Estimates, from a fitted model

Columns: ML-estimated highest phonon frequency [THz]; ML-estimated thermal conductivity [W/(m K)]
Sc₆MnS₂: 9.92 3.23
AlGa2: 8.25 74
Nb₀.₄Zr₄.₆Sn₃Se: 8.18 4.77